Estimates for ideal, clean interfaces

With ML-r2SCAN+rVV10, we obtain for a film of Ga2AsP(100) [zincblende (110)] on BiNbO4(010) a W_sep of 0.48 J/m².
Calculations on the Ir(001)/ZnTiO3(10−14) (ilmenite type) interface with ML-r2SCAN+rVV10 (remark: this method failed a lab check: a work of adhesion's change between two substrates) yield a W_sep of 1.54 J/m².
With ML-r2SCAN+rVV10, we obtain for a film of NiTiO3(0001) on ScAlO3(110) a W_sep of 2.26 J/m².
With ML-r2SCAN+rVV10, we obtain for a film of CaAl4O7(100) on TaBO4(110) a W_sep of 1.28 J/m².